tetragonal VRu2Pt [P4/mmm, No. 123] | ML-DFT (r2SCAN) | largest spin moment within a sphere 0.55 μB
orthorhombic SrPd2 [Imma, No. 74] | ML-DFT (r2SCAN) | reflectance (633 nm) 52.5 %